Machine-learning estimates, not calculations

1. Fm-3m Ag(111)/P4/nmm LiOH(001): ML-r²SCAN+rVV10 (remark: this method failed a lab check: work of separation) work of separation (WoS) 0.4 J/m2